# Approximate values from a learned model for known or invented materials

According to ML-r2SCAN+rVV10, Cmmm Nb5B6(010) on I4/mmm TaNi2(001) (remark: this method failed a lab check) has an interface separation energy of 5.20 J/m². According to ML-r2SCAN+rVV10, a hexagonal MoSe2(0001)/tetragonal Pr2O2Te(103) stack, lattice match 2 (remark: this method failed a lab check) has an interface separation energy of 0.46 J/m². According to ML-r2SCAN+rVV10, a hexagonal La(0001)/tetragonal TeO2(110) stack (remark: this method failed a lab check) has an interface separation energy of 5.04 J/m². At the ML-r2SCAN+rVV10 level, a tetragonal ZnAl2Te4(100)/cubic TiC(100) stack (remark: this method failed a lab check) shows an interface separation energy of 0.29 J/m². At the ML-r2SCAN+rVV10 level, Fd-3m Bi2Ir2O7(111) on Pnnm FeSe2(101) (remark: this method failed a lab check) shows an interface separation energy of 1.27 J/m². According to ML-r2SCAN+rVV10, a cubic HfO2(110)/hexagonal CuAlO2(10-10) stack (remark: this method failed a lab check) has an interface separation energy of 1.27 J/m². At the ML-r2SCAN+rVV10 level, an orthorhombic PtO2(010)/cubic InP(100) stack, lattice match 2 (remark: this method failed a lab check) shows an interface separation energy of 2.92 J/m². According to ML-r2SCAN+rVV10, a cubic CoGa(110)/cubic Xe(111) stack (remark: this method failed a lab check) has an interface separation energy of 0.20 J/m². At the ML-r2SCAN+rVV10 level, a cubic YPt2(110)/tetragonal TiAl(101) stack (remark: this method failed a lab check) shows an interface separation energy of 3.65 J/m². At the ML-r2SCAN+rVV10 level, a trigonal TiSe2(0001)/orthorhombic BaTiO3(100) stack (remark: this method failed a lab check) shows an interface separation energy of 0.46 J/m². According to ML-r2SCAN+rVV10, I-4 Cu2ZnSnS4(100) on Cc Cu2SiSe3(010) (remark: this method failed a lab check) has an interface separation energy of 0.74 J/m². According to ML-r2SCAN+rVV10, an orthorhombic FeSe2(101)/hexagonal MoTe2(0001) stack (remark: this method failed a lab check) has an interface separation energy of 0.37 J/m². According to ML-r2SCAN+rVV10, a rhombohedral B13C2(0001)/cubic ScPd3(111) stack (remark: this method failed a lab check) has an interface separation energy of 4.18 J/m². At the ML-r2SCAN+rVV10 level, a rhombohedral Te4O9(0001)/cubic TiTc(100) stack, lattice match 4 (remark: this method failed a lab check) shows an interface separation energy of 3.66 J/m². According to ML-r2SCAN+rVV10, a cubic AgBr(100)/cubic ZnTe(110) stack (remark: this method failed a lab check) has an interface separation energy of 0.45 J/m². At the ML-r2SCAN+rVV10 level, a rhombohedral Ni3C(10-14)/cubic Ca3PN(110) stack (remark: this method failed a lab check) shows an interface separation energy of 2.23 J/m². According to ML-r2SCAN+rVV10, a hexagonal NbB2(10-11)/rhombohedral BaSiF6(11-20) stack (remark: this method failed a lab check) has an interface separation energy of 0.46 J/m². At the ML-r2SCAN+rVV10 level, Pm-3m FeNi3(100) on Fm-3m Ar(110) (remark: this method failed a lab check) shows an interface separation energy of 0.18 J/m². At the ML-r2SCAN+rVV10 level, a monoclinic AlNbO4(001)/cubic MgO(100) stack (remark: this method failed a lab check) shows an interface separation energy of 1.08 J/m². According to ML-r2SCAN+rVV10, a tetragonal W5Si3(100)/orthorhombic Cu3Ge(001) stack (remark: this method failed a lab check) has an interface separation energy of 2.69 J/m². At the ML-r2SCAN+rVV10 level, a cubic TiN(100)/cubic Gd2Ti2O7(110) stack (remark: this method failed a lab check) shows an interface separation energy of 1.06 J/m². According to ML-r2SCAN+rVV10, a hexagonal Tc(0001)/cubic NiAl(111) stack (remark: this method failed a lab check) has an interface separation energy of 4.13 J/m². According to ML-r2SCAN+rVV10, a tetragonal ZrSiSe(001)/orthorhombic LaOS(201) stack (remark: this method failed a lab check) has an interface separation energy of 0.55 J/m². At the ML-r2SCAN+rVV10 level, a hexagonal Mg(10-10)/cubic YB12(110) stack (remark: this method failed a lab check) shows an interface separation energy of 2.61 J/m².